Predictions of a model fitted to DFT for materials that may not exist (not simulated directly)

Calculations on the (100) face of Mg$_{2}$Si$_{2}$Sb$_{3}$P (C2) (from the bulk band edges) with ML-r²SCAN yield an E$_{vac}$ − E$_{VBM}$ of 5.21 eV. With ML-r²SCAN, we obtain for the (010) surface of As2TeS2 (Cc) (from the bulk band edges) an E$_{vac}$ − E$_{VBM}$ of 5.43 eV. With ML-r²SCAN, we obtain for the (111) face of Mg$_{6}$MnS$_{8}$ (Fm$\bar{3}$m) (from the bulk band edges) an E$_{vac}$ − E$_{VBM}$ of 5.80 eV. With ML-r2SCAN+rVV10, we obtain for the (0001) face of BaAgSb (P6$_{3}$mc) (from the bulk band edges) an E$_{vac}$ − E$_{VBM}$ of 1.72 eV. With ML-r²SCAN, we obtain for the (110) face of LaAl$_{3}$O$_{6}$ (C2/c) (from the bulk band edges) an E$_{vac}$ − E$_{VBM}$ of 7.65 eV. Calculations on the (100) face of TlCdPS$_{3}$ (Cmce) (from the bulk band edges) with ML-HSE06 yield an E$_{vac}$ − E$_{VBM}$ of 5.92 eV. Calculations on the (111) surface of Cs2GeOSeS (C2/m) (from the bulk band edges) with ML-r²SCAN yield an E$_{vac}$ − E$_{VBM}$ of 4.46 eV. With ML-HSE06, we obtain for the (001) surface of Al2K2GeO4 (P-1) (from the bulk band edges) an E$_{vac}$ − E$_{VBM}$ of 3.11 eV. With ML-r²SCAN, we obtain for the (10$\bar{2}$) face of C$_{8}$H$_{8}$N$_{2}$O$_{2}$S$_{4}$Zn (P$\bar{1}$) (from the bulk band edges) an E$_{vac}$ − E$_{VBM}$ of 5.83 eV. Calculations on the (100) face of Be$_{2}$Sn$_{2}$AsP$_{3}$ (C2) (from the bulk band edges) with ML-r²SCAN yield an E$_{vac}$ − E$_{VBM}$ of 5.38 eV. With ML-HSE06, we obtain for the (10$\bar{1}$0) face of Ca$_{2}$V$_{3}$O$_{8}$ (P6$_{3}$) (from the bulk band edges) an E$_{vac}$ − E$_{VBM}$ of 6.01 eV. Calculations on the (10-1) surface of K5GeP3 (P1) (from the bulk band edges) with ML-r2SCAN+rVV10 yield an E$_{vac}$ − E$_{VBM}$ of 2.16 eV.